Surrogate-model predictions

Within ML-estimated HSE, a Co_i-S_O pair in monoclinic HfO2 is found to have a binding energy (positive if they attract) (Fermi level at mid-gap) of 0.4 eV.